Q: What does ML-r²SCAN give for rhombohedral In₃Sn₂ [R3m]?
A: The square root of the mean-square Fermi velocity is 12 ×10⁵ m/s.

Task: estimate the ML-r²SCAN result for orthorhombic Ca₃Pt₂Ga₃ [Cmcm].
Answer: square root of the mean-square Fermi velocity 4.4 ×10⁵ m/s

Task: estimate the ML-r²SCAN result for ThFe3Al2 [P6/mmm].
Answer: square root of the mean-square Fermi velocity 3.0 ×10⁵ m/s

Q: What does ML-r²SCAN give for tetragonal Y₄CuGa₃ [P4/mmm]?
A: The square root of the mean-square Fermi velocity is 4.0 ×10⁵ m/s.

Task: estimate the ML-r²SCAN result for monoclinic La₂ZnGa₃ [Cm].
Answer: square root of the mean-square Fermi velocity 4.0 ×10⁵ m/s

Q: What does ML-r²SCAN give for trigonal BiPdIrO₆ [P-31c]?
A: The square root of the mean-square Fermi velocity is 1.9 ×10⁵ m/s.

Task: estimate the ML-r²SCAN result for monoclinic Ti₃ZnGa₃ [C2/m].
Answer: square root of the mean-square Fermi velocity 2.5 ×10⁵ m/s

Q: What does ML-r²SCAN give for trigonal Mn₁₀Sb₂RuAu₂ [P-3c1]?
A: The square root of the mean-square Fermi velocity is 2.3 ×10⁵ m/s.

Task: estimate the ML-r²SCAN result for monoclinic SrMo₃As₂ [C2/m].
Answer: square root of the mean-square Fermi velocity 3.3 ×10⁵ m/s

Task: estimate the ML-r²SCAN result for orthorhombic CaIn₅Ga₂ [Immm].
Answer: square root of the mean-square Fermi velocity 9 ×10⁵ m/s

Q: What does ML-r²SCAN give for orthorhombic ONi₃Rh₂ [Pcca]?
A: The square root of the mean-square Fermi velocity is 2.3 ×10⁵ m/s.

Task: estimate the ML-r²SCAN result for FePd12Pt3 [P4/mmm].
Answer: square root of the mean-square Fermi velocity 3.4 ×10⁵ m/s